Machine-learning estimates, not calculations

tetragonal SnO, empty Sn lattice site next to a single Be atom replacing Sn | surrogate HSE06 | energy gain upon Be_Sn(0) + v_Sn(-2) → Be_Sn–v_Sn(-2) 0.46 eV
diamond-cubic Ge in Fd-3m, Bi on Ge's site next to N on Ge's site | surrogate HSE06 | binding energy (positive if they attract) (Bi_Ge(+1) + N_Ge(-1) → Bi_Ge–N_Ge(0)) 1.32 eV
diamond, Re substituting for C beside B replacing a C atom | estimated HSE06 | fixed-charge binding energy for B_C(-1) + Re_C(0) → B_C–Re_C(-1) 0.46 eV
hexagonal La2O3 in P-3m1, complex of Si substituting for La and C at a site normally held by O at nearest-neighbour separation | ML-predicted HSE06 | binding energy (positive if they attract) (C_O(+4) + Si_La(+1) → C_O–Si_La(+5)) 1.66 eV
zinc-blende GaP, Sr on Ga's site next to interstitial Li | ML-estimated HSE06 | fixed-charge binding energy for Sr_Ga(-1) + Li_i(+1) → Sr_Ga–Li_i(0) 0.58 eV
wurtzite AlN, 1NN complex of substitutional Ag on the Al site with Be substituting for Al | ML-predicted HSE06 | binding energy (positive if they attract) (Ag_Al(0) + Be_Al(-1) → Ag_Al–Be_Al(-1)) 0.46 eV
hafnon, HfSiO4, nearest-neighbour configuration of Ga at a site normally held by O and Sn substituting for Hf | surrogate HSE06 | pair binding energy (Ga_O(+1) + Sn_Hf(0) → Ga_O–Sn_Hf(+1)) 1.08 eV
zinc-blende GaAs in F-43m, F_i defect paired with N on the As sublattice at nearest-neighbour distance | surrogate HSE06 | binding energy (positive if they attract) (N_As(0) + F_i(-1) → N_As–F_i(-1)) 0.34 eV